Q: What does ML-DFT (r2SCAN) give for Pd8In2Te (P4/mmm)?
A: The modulus of rigidity is 51 GPa.

Task: estimate the ML-DFT (r2SCAN) result for LaScIn4 (F-43m).
Answer: modulus of rigidity 30.4 GPa

Task: estimate the ML-r²SCAN+rVV10 result for Ca5TeSe4 (R-3m).
Answer: modulus of rigidity 35.4 GPa

Task: estimate the ML-DFT (r2SCAN) result for V2S3O8 (C2/c).
Answer: modulus of rigidity 30.4 GPa

Task: estimate the ML-DFT (r2SCAN) result for La5RhSn2 (Pbam).
Answer: modulus of rigidity 21.6 GPa

Q: What does ML-DFT (r2SCAN) give for Lu6InGa7Rh2O24 (Pm)?
A: The modulus of rigidity is 87 GPa.

Task: estimate the ML-r²SCAN+rVV10 result for Ga4Sb3As (P-43m).
Answer: modulus of rigidity 36.4 GPa

Task: estimate the ML-DFT (r2SCAN) result for NaSbS2 (P1).
Answer: modulus of rigidity 10.0 GPa